Estimates for ideal, clean interfaces

Compound & Method & W$_{sep}$ [J/m²] \\
\hline
Co$_{2}$MnGe(111) on a Mo(111) substrate & ML-predicted r2SCAN+rVV10 & 5.3 \\